Estimates, from a fitted model

For each compound: ML-estimated band gap [eV]; ML-estimated atomic volume [Å³]; ML-estimated melting temperature [K]; ML-estimated bulk modulus B [GPa]; ML-estimated thermal conductivity [W m⁻¹ K⁻¹]
RbAg₂SbTe₃ = 1.09 33 766 17.6 0.27
RbSnSb = 0.50 38 849 24.3 1.2
Li₀.₁₂Cs₁.₈₈SeMo₃O₁₂ = 3.12 16.2 924 38.1 1.1
NiOsO₃ = 0.51 10.0 1557 213 8
Dy₂SnS₅ = 1.54 20 1651 85 1.4
RbHo₀.₀₈Bi₀.₉₂O₂ = 2.80 21 1069 29.6 0.9
EuV₂Bi₀.₉₇B₀.₀₃O₈ = 2.72 13.9 1511 104 2.2
KEu₂Pd₄O₁₀F = 1.13 12.6 1438 148 2.6
CrNb0.94Os0.06O4 = 2.18 10.9 2023 181 4.1
Cu1.968Ag0.082Mn0.98Sn0.99Se4 = 1.23 24 1027 56 2.0
KLaZnSe₃ (Cmcm) = 2.72 29 1342 25.8 1.1
CsY₄MgS₁₀As = 2.27 24 1431 56 1.0
SrTa₂P₂O₁₁ = 4.05 13.8 1719 71 2.5
Pb3PO5F = 3.90 16.0 1198 50.0 0.9
PrBiO₃ = 2.70 16.0 1662 87 1.3
Ca₀.₀₆Mg₀.₉₄Rh₂O₄ = 2.14 11.0 2050 190 10
Li₂Sn(SbS₃)₂ = 1.60 22 869 31.2 1.1
Cs₃In₃Sn₁₀Se₂S₂₄ = 2.17 27 1084 25.7 0.69
Mg₀.₂₅Cd₀.₇₅H₆N₂Cl₂ = 4.96 12.1 592 22.6 1.5
Ba₂Ti₄O₉F₂ = 3.20 12.9 1780 110 2.1
RbLa₃O₅ = 5.02 18.2 2124 76 1.8
S0.9Te0.1 (P3121) = 2.34 26 448 11.6 1.4
AgAuS₄ = 1.26 21 851 36.3 1.6
RuCdO₃ = 0.36 11.5 1544 198 4.2
BaGe₄O₄ = 2.42 18.5 1149 43.5 1.8
EuBaGeS₄ = 2.37 26 1441 38.6 1.2
Ba₂ZnS₅ = 2.76 26 1296 42.4 1.1
CsLuCdS₃ = 3.22 28 1501 29.6 1.1
Cs₆Ge₅Br₂₂ = 2.67 36 724 10.8 0.37
Na2NiGeO4 = 3.47 13.0 1517 75 3.9
Zn₂As₁.₂₅Bi₀.₇₅Se₅ = 1.36 25 918 33.1 0.72
S₀.₉₅O₀.₀₅ (P2/c) = 2.61 26 343 9.3 1.8